Surrogate-model predictions

Calculations on a substitutional W impurity at the Hf site neighboring a substitutional Zr impurity at the Hf site (WHf–ZrHf) in polar orthorhombic hafnium(IV) oxide (space group #29) with estimated HSE yield an E_bind ((W_Hf–Zr_Hf)^{2+} from W_Hf^{2+} + Zr_Hf^{0}, energy cost of separating the pair) of 0.02 eV.

Calculations on a substitutional Cl impurity at the O site neighboring a substitutional Fe impurity at the Al site (ClO–FeAl) in α-aluminum(III) oxide (space group #167) with ML-estimated HSE yield an E_bind ((Cl_O–Fe_Al)^{2+} from Cl_O^{+} + Fe_Al^{+}, energy cost of separating the pair) of 0.01 eV.

Calculations on a substitutional Ca impurity at the Al site neighboring a N interstitial (Ca_Al–N_i) in wurtzite aluminium nitride with surrogate HSE yield an E_bind ((Ca_Al–N_i)^{+} from Ca_Al^{0} + N_i^{+}, energy cost of separating the pair) of 1.24 eV.

Calculations on N on C's site next to interstitial K in 3C-SiC (space group F-43m) with ML-estimated HSE (remark: shallow levels aren't counted) yield a (0/2+) thermodynamic transition level above the valence band edge of 2.05 eV.